Surrogate-model predictions

Within ML-hybrid DFT (HSE06), palladium diffusing interstitially in polar orthorhombic hafnia [Pca21, No. 29] (neutral charge state) is found to have a migration barrier of 1.2 eV.